Machine-learning estimates, not calculations

* Cmcm FeAl$_6$(001) deposited on Cmc2$_1$ BaZnF$_4$(010): surrogate r²SCAN+rVV10 (remark: this method failed a lab check: work of separation) separation work 0.6 J m-2
* P4/mmm NbRu(101) deposited on I4/mmm HfH$_2$(112): surrogate r²SCAN+rVV10 separation work 3.03 J m-2